Approximate values from a learned model for possibly hypothetical materials

Q: What does ML-r2SCAN meta-GGA give for monoclinic PdCu4Si (C2/m)?
A: The electron-phonon resistivity at 300 K is 8 uOhm cm.